# Values estimated by a neural network (not calculations)

LiAlO2 in I41/amd; ML-DD-r2SCANH; estimated electronic band gap 10.42 eV